Estimates, from a fitted model

# ML-estimated average atomic volume [Å³]
Ti3Co4Sb4 17.09
CsAsH3BrO4 (Pna2_1) 16.76
Sr4MgMn2O12 12.73
FeCrPt2O8 10.74
PS8 25.7
LaGd6Co2 27.7
RbNiSO4F 14.03
Li2NiS2F 14.18
K1.9Cs0.1TiF6 (P-3m1) 15.02
CeSbPt 24.5
Li3AuSe2 18.93
Nb2In0.19Sn0.81C 15.59
Bi0.97Sr0.03FeO3 12.78
Na2Si3P3 21.3
SrBi4O7 17.09
Na0.96In1.1Sn0.9O4 12.16
Ga2Mg3Co13 12.54
La7Ge16 23.1
Mg2Te3As5IO15 16.22
Ga1.56Mg0.44O3 11.31
GaTi14Al4O8 12.55